These calculated values have been blurred a little, so none is exact.

The approximate DFT (r2SCAN) prediction for the shift of the band offsets (Si0.75Ge0.25 less Si) of N_Ge or N_Si at the Si0.75Ge0.25/Si(110) interface (areal density 1.19 × 10¹⁴ cm⁻²) (remark: another sort of site lies lower; the alloy is an ordered stand-in) is 0.00 eV.
What does approximate r²SCAN+rVV10 with HSE06 band edges give for the conduction offset (film less substrate) of NaMgF3(010) (Pnma) with a MgTiO3(01-12) (R-3) overlayer? about -2.17 eV.
Approximate hybrid DFT (HSE06) | N on O's site next to Si on In's site in bixbyite In2O3 (Ia-3) (remark: the host may rearrange around N_O–Si_In(+2)) | transition level below conduction band (+2/0) | 0.9 eV
Method: approximate hybrid DFT (HSE06); property: binding energy (positive if they attract) (between neutral defects); structure: a defect pair of a substitutional silicon impurity at the hafnium site and a substitutional yttrium impurity at the hafnium site (Si_Hf–Y_Hf) in ferroelectric orthorhombic hafnium oxide; value: 1.25 eV.
For a defect pair of a substitutional tin impurity at the silicon site and the sodium interstitial (Sn_Si–Na_i) in alpha-quartz silica, we find the approximate hybrid DFT (HSE06) binding energy (positive if they attract) (between neutral defects) to be 2.3 eV.
Approximate DFT (r2SCAN) | Mg migration by the interstitial mechanism in InGaAs2 (P-4m2, ordered zinc-blende, charge +2) | migration barrier (within the (0 0 1) plane) | 0.81 eV
The predicted transition level above valence band (-1/-2) for a defect pair of a substitutional niobium impurity at the zirconium site and a substitutional silicon impurity at the zirconium site (Nb_Zr–Si_Zr) in monoclinic zirconia (remark: some electrons of Nb_Zr–Si_Zr(-2) may be the host's own), using approximate DFT (r2SCAN), is about 3.6 eV.
This section concerns Sb in place of As at the interface of In0.25Ga0.75As on GaAs(001) (0.78×10¹⁴ per cm²), whose segregation energy (from the interior of In0.25Ga0.75As) in approximate DFT (r2SCAN) is about -0.07 eV.
The binding energy (positive if they attract) (As_C(+1) + P_C(+1) → As_C–P_C(+2)) obtained with approximate DFT (r2SCAN) for a defect pair of an arsenic substitutional and a phosphorus substitutional (As_C–P_C) in cubic diamond (carbon) is -2.6 eV.
The approximate r²SCAN+rVV10 with HSE06 band edges functional places the hole barrier from the lower sheet into the upper for GaS on Mo0.75W0.25Se2 (remark: this method failed a lab check: barrier for holes) at about 1.54 eV.
The entry for interstitial Li at the Si0.75Ge0.25/Si(001) interface (areal density 0.84 × 10¹⁴ cm⁻²) (remark: the alloy is an ordered stand-in) records the approximate DFT (r2SCAN) segregation energy (from the interior of Si) as about -0.11 eV.
The short answer is that the approximate HSE06 + SOC hole barrier from the first layer into the second for the interface of InP with In0.875Ga0.125As0.1875P0.8125 on a (001) InP substrate is -0.28 eV.
Here the transition level above valence band (0/-1) for a defect pair of a substitutional boron impurity at the silicon site and the germanium vacancy (B_Si–V_Ge) in zinc-blende SiGe (ordered arrangement of the alloy atoms) (remark: B_Si–v_Ge(0) can rearrange into a lower defect; B_Si–v_Ge(-1) can rearrange into a lower defect) is given by approximate hybrid DFT (HSE06) as 0.83 eV.
Using approximate r²SCAN+rVV10 with HSE06 band edges, we find that the electron barrier for a MgAg(100) (Pm-3m) contact on Mg2NF(001) (I4_1/amd) (remark: this method failed a lab check: a barrier's change between two metals on one substrate) is 2.0 eV.
For the 2D heterostructure LaOCl/ZrS2 (remark: this method failed a lab check: barrier for holes), the hole barrier from the lower sheet into the upper at the approximate r²SCAN+rVV10 with HSE06 band edges level of theory is 0.87 eV.
Approximate HSE06 + SOC shift of the electron barrier for the B_Si defect coordinated to 3 Co and 4 Si at site 2 in plane 1 of Si/a-Co0.50Si0.50 junction sample 1: 0.07 eV.
Within approximate r²SCAN (VASP, relaxed), the segregation energy from the bulk for B_Ge on the film side of the a-Ti0.33(Si,Ge)0.67/Si0.5Ge0.5 interface (site 9, coordinated by 7 Ti and 1 Si, sample 2) comes to about 0.2 eV.
Approximate DFT (r2SCAN) | migration of the antimony interstitial in aluminum nitride (charge state -1) (remark: r2SCAN's barrier changed by +0.52 eV from the smaller supercell to the larger, so it may not be converged in the cell's size) | migration barrier (within the (0 0 1) plane) | about 2.14 eV
